ML estimates for materials that may not exist

amorphous W68Ta21Ba11 by ML-DFT-r2SCAN (remark: a learned potential made the glass) -> average CN 12.0
Cl<sub>4</sub>NiPd (space group P2/m, #10) by ML-r²SCAN+U -> largest site-resolved magnetic moment 1.68 μ_B